{"formula": "Re (0001)/Li2SiO3 (100)", "xc": "ML-r2SCAN+rVV10 with HSE06 band edges", "Schottky barrier to the conduction band [eV]": 3.11}
{"formula": "ScCu3Al4O12", "sg": "Pbcn", "xc": "ML-HSE06", "electronic contribution to the dielectric constant": 5.39}